ML-DFT (r2SCAN) predicts that Nb9C6Sb2 (C2/m) has a bulk modulus of 190 GPa. ML-DFT (r2SCAN) gives Cr2AgSb5O11 (Im-3) an estimated band gap of 1.7 eV. ML-DFT (r2SCAN) gives the (0001) surface of Mn4GaGeC2 (P-6m2) a work function of 4.9 eV. ML-DFT (r2SCAN) gives La3Nb3Al2B2 (P2/c) a formation energy of -0.3 eV/atom. ML-DFT (r2SCAN) gives the largely disordered Sc3Pt/Al2O3 interface, with 2 interfacial O atoms per nm² (remark: a learned potential made the glass; this method failed a lab check) an effective work function of 3.4 eV. ML-DFT (r2SCAN) predicts that Cs3GaO3 (P63/m) (at 300 K) has an isotopically pure lattice thermal conductivity of 0.8 W/(m K). ML-DFT (r2SCAN) predicts that Cd2Ge7O16 (110) (P-4b2) has an ionization potential of 7.2 eV. ML-DFT (r2SCAN) predicts that Ti4TlS8 (R-3m) has a formation energy of -1.4 eV/atom. ML-DFT (r2SCAN) predicts that Sr3Rh2Ru2Ge4 (Immm) has a formation energy of -0.7 eV/atom. ML-DFT (r2SCAN) predicts that CaLiNaRbO4 (P321) (calculated at 300 K) has an isotopically pure lattice thermal conductivity of 2.4 W/(m K). ML-DFT (r2SCAN) gives CaMn6Cu2Sb6Pd18 (P4mm) a shear modulus of 34 GPa. ML-DFT (r2SCAN) gives the CaCo/ZrO2 interface (remark: a learned potential made the glass) a unrelaxed work of separation of 2.8 J/m². ML-DFT (r2SCAN) predicts that Co5Ti4Po2B6 (I212121) has a bulk modulus of 166 GPa. ML-DFT (r2SCAN) predicts that CaCuF4 (Cmc21) has an electron effective mass of 13 m_e. ML-DFT (r2SCAN) gives the (100) surface of Tb6Er4O15 (C2/c) (from the bulk band edges) (remark: 4f levels left out) an ionization potential of 4.8 eV. ML-DFT (r2SCAN) gives Li6Sb2O7 (P1) (remark: without LO-TO splitting) a highest zone-center phonon of 740 cm-1. ML-r²SCAN+rVV10 with HSE06 band edges predicts that the Zr2InN (0001)/GaTe (20-1) interface (remark: this method failed a lab check) has an electron barrier of 1.2 eV. ML-HSE06+SOC predicts that an AlAs1−xPx (x = 0.6875)/Si1−xGex (x = 0.3125) heterostructure, coherently strained to (001)-oriented InP (remark: this method failed a lab check) has a hole barrier from the first layer into the second of -0.8 eV. ML-DFT (r2SCAN) predicts that SnRbNd3Se7 (10-10) (P63) has an adsorption energy of CH3 by r2SCAN of 1.1 eV. ML-r²SCAN+rVV10 predicts that amorphous HfAlMgON (33.9 at.% Hf, 3.2 at.% Al, 2.4 at.% Mg, 32.1 at.% O and 28.5 at.% N) (remark: a learned potential made the glass) has a Young's modulus of 164 GPa. ML-r²SCAN with HSE06 band edges predicts that a Sc-site vacancy (V_{Sc}) in ScBa3N3 (C2/m) (defect formation energy minimized over growth conditions) (remark: further charges may be stable) has a formation energy with Fermi level in mid gap of 2.7 eV. ML-HSE06+SOC gives an In0.9375Al0.0625As0.9375Sb0.0625/In0.125Al0.8125Ga0.0625As0.5Sb0.5 heterostructure, coherently strained to (001)-oriented InP (remark: this method failed a lab check) an electron barrier from the first layer into the second of 1.1 eV. ML-DFT (r2SCAN) predicts that Zn3Fe3Te2S4 (I-42d) has an electronic permittivity by r2SCAN of 8. ML-r²SCAN+rVV10 gives SnHgLi2 (Cmcm) an estimated band gap of 0.0 eV. ML-DFT (r2SCAN) predicts that the Cd3Ta/SiO2 interface (remark: a learned potential made the glass) has a unrelaxed work of separation of 0.2 J/m². ML-r²SCAN+rVV10, without spin-orbit coupling, averaged at 300 K, over all directions predicts that Cr2YRuO6 (C2/m) has a mean hole mass of 4 mₑ. ML-DFT (r2SCAN) gives a dilute W dopant in fcc Rh a heat of solution from its element of -1.1 eV. ML-HSE06+SOC gives a Si1−xGex (x = 0.9375)/Si1−xGex (x = 0.125) heterostructure, coherently strained to (001)-oriented Si (remark: this method failed a lab check) an electron barrier from the first layer into the second of -0.3 eV. ML-DFT (r2SCAN) predicts that InTiGePSe6 (R3) has a hole mass of 1.1 m_e. ML-DFT (r2SCAN) gives Nd3AlO6 (R-3) a static dielectric constant of 15. ML-DFT (r2SCAN) gives amorphous Cu–Al–Fe (51 at.% Cu, 28 at.% Al and 21 at.% Fe) (remark: a learned potential made the glass) a density of 6.8 g/cm³. ML-r²SCAN+rVV10 gives amorphous Mg37Si30B20Al13 oxide (remark: a learned potential made the glass) a Young's modulus of 87 GPa.